Within ML-r²SCAN, amorphous SiO2 covered by Al3Pt (remark: a learned potential made the glass) is found to have an unrelaxed Wad of 0.9 J/m^2.
amorphous SiO2 covered by AlPd was studied in ML-r²SCAN (remark: a learned potential made the glass), where its unrelaxed Wad equals 0.5 J/m^2.
Within ML-r²SCAN, amorphous HfO2 covered by crystalline Cu3Ta (remark: a learned potential made the glass) is found to have an unrelaxed Wad of 2.6 J/m^2.
amorphous ZrO2 covered by crystalline RhW, with 4.5 interfacial O atoms per nm² was studied in ML-r²SCAN (remark: a learned potential made the glass), where its unrelaxed Wad equals 3.0 J/m^2.
Cr3Ru on amorphous ZrO2 was studied in ML-r²SCAN (remark: a learned potential made the glass), where its unrelaxed Wad equals 3.0 J/m^2.
crystalline W3Ni on amorphous HfO2 with 2 O/nm² between them was studied in ML-r²SCAN (remark: a learned potential made the glass), where its unrelaxed Wad equals 3.0 J/m^2.
MnTa on amorphous SiO2 was studied in ML-r²SCAN (remark: a learned potential made the glass), where its unrelaxed Wad equals 2.2 J/m^2.
Zr3Pt on amorphous ZrO2 with 7 O/nm² between them was studied in ML-r²SCAN (remark: a learned potential made the glass), where its unrelaxed Wad equals 3.6 J/m^2.
Within ML-r²SCAN, crystalline AuMo on amorphous ZrO2 (remark: a learned potential made the glass) is found to have an unrelaxed Wad of 2.0 J/m^2.
Within ML-r²SCAN, amorphous SiO2 covered by Pb3Y (remark: a learned potential made the glass) is found to have an unrelaxed Wad of 0.2 J/m^2.
amorphous Al2O3 covered by IrY, with 4.5 interfacial O atoms per nm² was studied in ML-r²SCAN (remark: a learned potential made the glass), where its unrelaxed Wad equals 3.1 J/m^2.
amorphous Al2O3 covered by crystalline Ni3Ag, with 2 interfacial O atoms per nm² was studied in ML-r²SCAN (remark: a learned potential made the glass), where its unrelaxed Wad equals 1.5 J/m^2.
Within ML-r²SCAN, amorphous HfO2 covered by Tl3Nb (remark: a learned potential made the glass) is found to have an unrelaxed Wad of 0.4 J/m^2.
Within ML-r²SCAN, amorphous ZrO2 covered by Ir3Lu (remark: a learned potential made the glass) is found to have an unrelaxed Wad of 3.4 J/m^2.
Within ML-r²SCAN, amorphous SiO2 covered by V3W (remark: a learned potential made the glass) is found to have an unrelaxed Wad of 2.5 J/m^2.
amorphous HfO2 covered by IrV was studied in ML-r²SCAN (remark: a learned potential made the glass), where its unrelaxed Wad equals 3.2 J/m^2.
amorphous ZrO2 covered by VTc was studied in ML-r²SCAN (remark: a learned potential made the glass), where its unrelaxed Wad equals 3.1 J/m^2.
amorphous SiO2 covered by Ni3Ca was studied in ML-r²SCAN (remark: a learned potential made the glass), where its unrelaxed Wad equals 1.8 J/m^2.
Within ML-r²SCAN, amorphous SiO2 covered by Ag3Ni (remark: a learned potential made the glass) is found to have an unrelaxed Wad of 0.2 J/m^2.
Within ML-r²SCAN, amorphous ZrO2 covered by crystalline SbGaC2, with 4.5 interfacial O atoms per nm² (remark: a learned potential made the glass) is found to have an unrelaxed Wad of 2.9 J/m^2.
Within ML-r²SCAN, amorphous HfSiO4 covered by BaAl (remark: a learned potential made the glass) is found to have an unrelaxed Wad of 2.1 J/m^2.
amorphous Al2O3 covered by HfLu was studied in ML-r²SCAN (remark: a learned potential made the glass), where its unrelaxed Wad equals 4.0 J/m^2.
amorphous HfO2 covered by Ga3Cu was studied in ML-r²SCAN (remark: a learned potential made the glass), where its unrelaxed Wad equals 0.8 J/m^2.
Within ML-r²SCAN, crystalline RuNiPt2 on amorphous Al2O3 with 4.5 O/nm² between them (remark: a learned potential made the glass) is found to have an unrelaxed Wad of 1.7 J/m^2.